crystal	symmetry	case	functional	result
Th2H2SeTe2	R-3m	-	ML-r²SCAN+rVV10	density of states effective mass of holes 3.9 m₀
BaCuInSe3	P21/m	evaluated at temperature T = 300 K	ML-r²SCAN+rVV10	κ-weighted median phonon relaxation time 11 ps
BaGaZn3	I4mm	-	ML-r²SCAN	maximum plasma frequency 5.0 eV
Na5TaO5	C2/c	-	ML-r²SCAN	vibrational free energy F_vib at T = 50 K 56 meV/atom
Ca3SnC18S2F12	Pnma	-	ML-r²SCAN	estimated E_g (direct) 1.9 eV
SrLa2Y2O7	I4/mmm	-	ML-HSE06	estimated E_g (direct) 5.0 eV
Li7US6	R3	-	ML-r²SCAN+U shifted to the HSE06 gap	long-wavelength index of refraction 2.1
Cu8Ni3V4WF28	P1	-	ML-r²SCAN	ρ_calc 4.7 g/cm³
Fe2AgI3Cl3	C2	-	ML-r²SCAN+U+rVV10	universal anisotropy index (5G_V/G_R + K_V/K_R − 6) 1.5
TbPd4La	F-43m	-	ML-r²SCAN	imaginary part of the dielectric constant due to interband transitions at 1.25 eV 35
Ni2Ag6Pd8Au5C2	Immm	-	ML-r²SCAN	width of the hyperbolic frequency range 0.00 eV
Li3PO4	Pmn21	-	ML-r²SCAN+SOC	energy separation of the spin-split valence bands 0.0 meV
Ba2PrTaO6	C2/m	-	ML-r²SCAN	polaron-renormalized electron effective mass 1.3 m₀
HoTi2Zn	P4/mmm	-	ML-r²SCAN	DOS(E_F) (with SOC) 0.7 per eV per atom
CdBeSn2Sb4	I-4	-	ML-r²SCAN+rVV10	estimated E_g (direct) 0.3 eV
Sr5As3H	P63/mcm	(10-11) surface	ML-r²SCAN+rVV10	estimated surface bandgap E_g 0.7 eV